| crystal | symmetry | method | remark | result |
|---|---|---|---|---|
| amorphous La0.8Tb0.2O2.06N0.23 on 4H-SiC | - | ML-r2SCAN with hybrid band edges | a learned potential made the glass; this method failed a lab check; 4f levels left out | conduction-band offset ΔEc (La0.8Tb0.2O2.06N0.23 relative to 4H-SiC) 0.12 eV |
| strontium silver zinc germanide Sr2AgZn6Ge | No. 12 | ML-r2SCAN | - | ΔHf -0.24 eV per atom |